Formula; Symmetry; Theory; Result
CaHfGd2S6; P-1; ML-DFT (r2SCAN); volume 24.3 Å³/atom
MgRuF6; P-31c; ML-DFT (r2SCAN); largest spin moment within a sphere 1.15 μB